cadmium(II) telluride [No. 181], Mg_Cd defect, Δμ at the growth limit of lowest defect ΔHf by ML-r²SCAN+rVV10 with HSE06 band edges (remark: further charges may be stable) → formation energy with Fermi level in mid gap 0.13 eV